Surrogate-model predictions

[ML-predicted r²SCAN+rVV10] cubic FeNi3(100) grown on rhombohedral Ni3Se2(11-20): work of separation = 3.7 J m-2
[ML-predicted r²SCAN+rVV10] tetragonal V3B2(100) grown on tetragonal Zr2Si(211): work of separation = 4.2 J m-2
[ML-predicted r²SCAN+rVV10] tetragonal Zr2Si(101) grown on tetragonal CuGaSe2(103) (remark: this method failed a lab check: work of separation): work of separation = 2.5 J m-2
[ML-predicted r²SCAN+rVV10] cubic ZrB12(111) grown on cubic LaB6(111): work of separation = 3.7 J m-2